Approximate values: calculated results with some random noise added.

The approximate PBE0 value of the (+/0) charge transition level above the VBM for a defect pair of O-site C and H at an interstitial site in corundum (Al2O3) is 2.7 eV.
Approximate r2SCAN meta-GGA puts the mean segregation energy ΔE_seg per point defect for a Σ5(310) Mo grain boundary with S at both interstitial site 1 and the tight substitutional site at about -2.09 eV.
If approximate r2SCAN meta-GGA is used for substitutional Te on Ge or Si sites at the Si0.5Ge0.5/Si(110) interface (incorporated dose: 0.6x10^14 at/cm2) (remark: the alloy is an ordered stand-in), the resulting segregation energy from bulk Si is 0.00 eV.
The approximate r2SCAN meta-GGA value of the mean segregation energy ΔE_seg per point defect for a Ru (10-15) grain boundary with C at interstitial site 1 and substitutional O at the tight site is about -1.87 eV.
Going by approximate HSE06 hybrid DFT, the (+/0) charge transition level below the CBM for As on Ge's site next to C on Ge's site in diamond-cubic Ge (Fd-3m) should be about 0.70 eV.
Density functional theory with approximate r2SCAN meta-GGA puts the interface segregation energy with respect to a bulk-like site in Si0.75Ge0.25 for substitutional Te on Ge or Si sites at the Si0.75Ge0.25/Si(110) interface (incorporated dose: 0.6x10^14 at/cm2) (remark: the alloy is an ordered stand-in) at 0.12 eV.
Turning to Bi substituting for Ge or Si at the interface between Si0.5Ge0.5 and the Ge(001) substrate (incorporated dose: 1.55x10^14 at/cm2) (remark: the alloy is an ordered stand-in), the approximate r2SCAN meta-GGA site energy w.r.t. the main interface site (substituting for Ge, 1st Si0.5Ge0.5 atomic layer) amounts to 0.0 eV.
Going by approximate HSE06 hybrid DFT, the E_bind (positive if bound) for neutral defects for a defect pair of Bi on a lattice site and Sn on a lattice site in alpha-Ge should be 0.14 eV.
For reference, the approximate HSE06 hybrid DFT interface segregation energy with respect to a bulk-like site in GaAs for F as an interstitial at the interface of Al0.5Ga0.5As on GaAs(001) (1.56×10¹⁴ per cm²) is about -0.92 eV.
Using approximate r2SCAN+rVV10 with HSE06 band edges, we find that the conduction band step from WSe2 to Bi2Te2S for Bi2Te2S on WSe2 is -1.42 eV.
